Calculated results with some random noise added

| Formula | Symmetry | Case | Functional | Remark | Result |
|---|---|---|---|---|---|
| bulk 2H-WSe2 | - | one Cl atom in place of a host Se atom immediately neighbouring Mo at a site normally held by W | approximate HSE06 | - | neutral-state association energy 0.45 eV |
| cubic GaP | - | O-on-P substitution directly beside substitutional Zn on the Ga site | approximate HSE06 | - | binding energy evaluated at the conduction band's bottom -0.08 eV |
| alpha-quartz SiO2 | - | P_Si substitution next to sulfur replacing an oxygen atom | approximate HSE06 | - | neutral-state association energy 0.31 eV |
| wurtzite ZnO | P63mc | nitrogen on the oxygen site beside a F_O substitution | approximate HSE06 | - | neutral complex dissociation energy 0.79 eV |
| β-Si3N4 | P63/m | C on the N site paired with a vacancy on the N site | approximate HSE06 | - | defect-pair binding energy for C_N(+1) + v_N(+1) → C_N–v_N(+2) 0.53 eV |
| alpha-Al2O3 | - | gallium substituting for aluminum next to lanthanum on the aluminum site | approximate HSE06 | some electrons of Ga_Al(-2) may be the host's own | binding energy (positive if they attract) (Ga_Al(-2) + La_Al(0) → Ga_Al–La_Al(-2)) 0.67 eV |
| wurtzite AlN | - | complex of one Si atom in place of a host Al atom and a single N vacancy at nearest-neighbour separation | approximate HSE06 | Si_Al–v_N(-4) may not be converged | binding energy (positive if they attract) (Si_Al(-1) + v_N(-2) + e⁻ → Si_Al–v_N(-4)) 2.68 eV |
| hexagonal La2O3 | P-3m1 | F substituting for O paired with an O vacancy | approximate HSE06 | - | defect-pair binding energy for F_O(-1) + v_O(0) → F_O–v_O(-1) 0.37 eV |
| HfO2 | Pca21 | Zr replacing a Hf atom next to the O vacancy | approximate HSE06 | - | binding energy (positive if they attract) (Zr_Hf(0) + v_O(-1) → Zr_Hf–v_O(-1)) 0.29 eV |
| 4H-SiC | - | Sc on Si's site next to interstitial O | approximate HSE06 | - | binding energy (attraction positive) for Sc_Si(0) + O_i(0) → Sc_Si–O_i(0) 1.45 eV |
| zinc-blende GaAs | F-43m | one In atom in place of a host Ga atom and a vacancy on the Ga sublattice side by side | approximate HSE06 | In_Ga–v_Ga can rearrange into a lower defect; v_Ga can rearrange into a lower defect | complex binding energy for total charge -2 0.39 eV |
| cubic diamond (C) | - | nearest-neighbor pair of S replacing a C atom and O at a C site | approximate HSE06 | - | energy gain upon O_C(0) + S_C(+2) → O_C–S_C(+2) 2.64 eV |
| 2H-MoS2 | - | F_S substitution paired with phosphorus at a sulfur site | approximate HSE06 | - | binding energy evaluated at the valence band's top 0.38 eV |
| cuprite (Cu2O) | - | nearest-neighbor pair of Zn at a Cu site and substitutional Cl on the O sublattice | approximate HSE06 | Cl_O–Zn_Cu(+2) is lower with its parts further apart | binding energy (positive if they attract) (Cl_O(+1) + Zn_Cu(+1) → Cl_O–Zn_Cu(+2)) -0.62 eV |
| germanium | - | one O atom in an interstitial position paired with the In_Ge substitutional defect at nearest-neighbour distance | approximate HSE06 | - | binding energy (positive if they attract) (In_Ge(-1) + O_i(0) → In_Ge–O_i(-1)) 0.19 eV |
| SiGe, ordered as zinc blende (the real alloy is random) | - | P-on-Ge substitution paired with As on the Si sublattice at nearest-neighbour distance | approximate HSE06 | As_Si–P_Ge can rearrange into a lower defect | Fermi-level-dependent binding energy at mid-gap -0.34 eV |
| cubic Y2O3 | Ia-3 | vacancy of O next to interstitial H | approximate HSE06 | - | binding energy (attraction positive) for v_O(-1) + H_i(-1) → v_O–H_i(-2) -0.22 eV |
| monoclinic ZrO2 | P21/c | single Si atom replacing Zr and Nb substituting for Zr on neighbouring sites | approximate HSE06 | - | complex binding energy with E_F at the host's own trapped hole's level -0.14 eV |
| wurtzite GaN | - | first-neighbour pair formed by substitutional Al on the Ga site and the P-on-N substitution | approximate HSE06 | - | association energy for Al_Ga(0) + P_N(0) → Al_Ga–P_N(0) -0.16 eV |
| CaF2 | Fm-3m | vacant F site as a nearest neighbour of Na substituting for Ca | approximate HSE06 | - | energy gain upon Na_Ca(0) + v_F(+1) → Na_Ca–v_F(+1) 0.21 eV |
| rock-salt MgO | - | first-neighbour pair formed by Al occupying one Mg site and substitutional N on the O site | approximate HSE06 | - | binding energy (Fermi level at the conduction band's bottom) 0.91 eV |
| rutile GeO2 | P42/mnm | Al on the Ge site next to Al on the Ge site | approximate HSE06 | - | pair binding energy at total charge -2 0.24 eV |
| beta-Ga2O3 | - | F_O-Ge_Ga complex | approximate HSE06 | - | binding energy (positive if they attract) (F_O(+1) + Ge_Ga(+1) → F_O–Ge_Ga(+2)) -1.28 eV |
| rhombohedral perovskite LaAlO3 | - | nearest-neighbor pair of a missing aluminum atom and a Ca_La substitution | approximate HSE06 | the host may rearrange around Ca_La–v_Al(+1); a lower state of Ca_La–v_Al(+1) may be missing; the host may rearrange around v_Al(+2); a lower state of v_Al(+2) may be missing | energy gain upon Ca_La(-1) + v_Al(+2) → Ca_La–v_Al(+1) 1.81 eV |